Machine-learning estimates, not calculations

Task: estimate the ML-r2SCAN+rVV10 result for a film of OsAs2(010) [Pnnm] on Mg2NF(101) [I4_1/amd].
Answer: work per unit area to separate the interface into two free surfaces 1 J m⁻²

Task: estimate the ML-r2SCAN+rVV10 result for P63/mmc Co(10-10) on C2/m Pt3Si(110).
Answer: work per unit area to separate the interface into two free surfaces 3.9 J m⁻²

Task: estimate the ML-r2SCAN+rVV10 result for Fm-3m Xe(111) on R-3m Bi2GeTe4(0001).
Answer: work per unit area to separate the interface into two free surfaces 0.2 J m⁻²

Task: estimate the ML-r2SCAN+rVV10 result for a film of Nb2B3(010) [Cmcm] on HfRu(111) [Pm-3m].
Answer: work per unit area to separate the interface into two free surfaces 4.4 J m⁻²